# Predictions of a model fitted to DFT for materials that may not exist

ML-HSE predicts that a titanium interstitial (Ti_i) in O5TiY2 [Pnma, no. 62] (remark: further charges may be stable) has a (0/+1) donor level above the valence band of 4.73 eV.

ML-r²SCAN+rVV10 with HSE06 band edges gives the interface between Mo(110) and BaO-terminated BaZrO3(001) (cubic perovskite type) an n-type barrier height of 1.01 eV.

ML-r²SCAN predicts that Ta13Ti2B6Te17 [C2] has an elastic shear modulus of 31.8 GPa.

ML-r²SCAN+rVV10 gives ClCs2I5Ta [I4mm, no. 107] a conduction-band effective mass of 1.60 m_e.

ML-r²SCAN gives B2F14NiZn2 [R-3, no. 148] an ε_∞ (r2SCAN) of 2.89.

ML-r²SCAN predicts that a-Ge-Te-Se-Sb (20 at.% Te, 15 at.% Se and 6 at.% Sb, balance Ge) (remark: a learned potential made the glass) has a static relative permittivity ε_r of 26.4.

ML-r²SCAN predicts that AgAl2Zn [R3m, no. 160] has an unscreened plasma frequency of 7.90 eV.

ML-r²SCAN predicts that amorphous HfSiO4 with a Ga3Y overlayer (remark: a learned potential made the glass; this method failed a lab check) has an effective workfunction Φ_eff of 3.79 eV.

ML-r²SCAN gives Fe4Ga8Nd [I4/mmm, no. 139] (remark: 4f levels left out) an estimated energy band gap of 0.00 eV.

ML-r²SCAN+rVV10 with HSE06 band edges predicts that the cubic TiRu(100)/cubic ZrOS(100) interface (remark: this method failed a lab check) has an n-type barrier height of 0.81 eV.

ML-r²SCAN predicts that Pd9Se [P4/nmm, no. 129] has a ρ(300 K) of 40.4 μΩ-cm.

ML-r²SCAN predicts that a-SiLaTaON (29.2 at.% Si, 4.7 at.% La, 2.6 at.% Ta, 47 at.% O and 16.5 at.% N) (remark: a learned potential made the glass) has a formation energy per atom of -2.46 eV per atom.

an ML model of the study of a defect (r²SCAN, against HSE06's band edges) gives molybdenum incorporated on the copper sublattice (Mo_Cu) in Cu2GeSe2Te [Imm2, no. 44] (remark: further charges may be stable) an E_form (mid-gap Fermi level, growth conditions favoring the defect) of 3.08 eV.

ML-r²SCAN, quasi-harmonic to first order gives Ge14Mo7RhSi2 [I4/mmm, no. 139] an α_V/3 at 300 K (r2SCAN) of 9.2 ppm/K.

ML-r²SCAN+rVV10 with HSE06 band edges gives the interface between Mo(110) and LiAlO2(100) (γ-LiAlO2 type) an n-type barrier height of 2.17 eV.

ML-r²SCAN with HSE06 band edges predicts that a film of Mg on BAs(110) (remark: this method failed a lab check) has an n-type barrier height of 1.52 eV.

ML-r²SCAN gives Ni-Ca-Fe-Y amorphous alloy (11 at.% Ca, 9 at.% Fe and 7 at.% Y, balance Ni) (remark: a learned potential made the glass; the modulus is about 15% above a fully relaxed glass's) an E-modulus of 88 GPa.

ML-r²SCAN with HSE06 band edges gives a film of MoIr on AlP(001) (remark: this method failed a lab check) an n-type barrier height of 0.72 eV.

ML-r²SCAN+rVV10 with HSE06 band edges gives magnesium incorporated on the silicon sublattice (Mg_Si) in GeSe4SiZn2 [I-4, no. 82] (remark: further charges may be stable) a (−1/0) acceptor level above the valence band of 0.23 eV.

ML-r²SCAN+rVV10 predicts that the interface between CuPd(110) and TaB(111) (CrB type) (remark: this method failed a lab check) has an ideal work of separation of 4.12 J/m2.

ML-r²SCAN gives N on O's site in MgO [Fm-3m] (remark: further charges may be stable) a (−1/0) acceptor level above the valence band of 2.51 eV.

ML-r²SCAN+rVV10 predicts that Fd-3m Ca2Ta2O7(110) on P21/c Ba2TiO4(10-1) (remark: this method failed a lab check) has an ideal work of separation of 1.29 J/m2.

ML-r²SCAN+rVV10 predicts that a-Te-Zr-As (20 at.% Zr and 18 at.% As, balance Te) (remark: a learned potential made the glass) has a mass density (ρ) of 5.41 g/cm3.

ML-r²SCAN gives H4NiPd8 [I4/mmm, no. 139] an elastic shear modulus of 45.9 GPa.

ML-r²SCAN+rVV10 predicts that cubic Y2O3(110) with a cubic PbTe(100) overlayer (remark: this method failed a lab check) has an ideal work of separation of 0.63 J/m2.

ML-HSE predicts that phosphorus incorporated on the sulfur sublattice (P_S) in HfS3 [Cmcm, no. 63] (remark: further charges may be stable) has a (0/+1) donor level above the valence band of 0.76 eV.

ML-GGA-PBEsol gives Zr3Cu4Si2 [P-62m] a ρ(300 K) of 75 μΩ-cm.

ML-r²SCAN gives CuS2SeSrY [Cmcm, no. 63] a m_h* of 1.01 m_e.

ML-r²SCAN+rVV10 gives monolayer PbI2 on Cr(110) an unrelaxed work of separation W_sep of 2.32 J/m2.

an ML model of a dielectric-dependent hybrid+SOC gives a LaScO3/Ba0.5Sr0.5Hf0.25Ti0.75O3 heterostructure on a (001) BaSnO3 substrate (remark: this method failed a lab check) a valence-band offset (LaScO3 minus Ba0.5Sr0.5Hf0.25Ti0.75O3) of -0.23 eV.

ML-DD-RSH-CAM with spin-orbit coupling predicts that AuP2Si3 [P1, no. 1] has an estimated energy band gap of 0.60 eV.

ML-r²SCAN+rVV10 predicts that bilayer WTe2 (remark: this method failed a lab check) has a W_sep of 0.341 J/m2.